Estimates for ideal, clean interfaces

interface between K(110) and ζ-Fe2N-type V₂C(111) by estimated r2SCAN+rVV10 (remark: this method has passed no lab check, and failed one on pairs that react) → ideal work of separation 0.96 J/m^2
P6₃/mmc Ho(101̄1)/P6₃/mmc Ti₂GaC(0001) junction by estimated r2SCAN+rVV10 → ideal work of separation 3.15 J/m^2
Fm3̄m ZrB₁₂(110)/R3̄c GaF₃(011̄2) junction by estimated r2SCAN+rVV10 (remark: this method failed a lab check: work of separation) → ideal work of separation 1.2 J/m^2
Pnma Ir₃Si₄(100)/P6₃22 Ni₃N(101̄1) junction by estimated r2SCAN+rVV10 → ideal work of separation 4.39 J/m^2
P213 CoSi(110) on P42/ncm AuI(001) by estimated r2SCAN+rVV10 (remark: this method failed a lab check: work of separation) → ideal work of separation 0.4 J/m^2
Pnma Ni₂Si(001)/P6̄2m TaN(101̄0) junction by estimated r2SCAN+rVV10 → ideal work of separation 3.8 J/m^2
Fm-3m Cu(110) on Fm-3m Fe3Al(100) by estimated r2SCAN+rVV10 → ideal work of separation 3.39 J/m^2
P6₃/mmc Hf₂S(101̄0)/P2₁/m TaSe₃(101̄) junction by estimated r2SCAN+rVV10 → ideal work of separation 1.95 J/m^2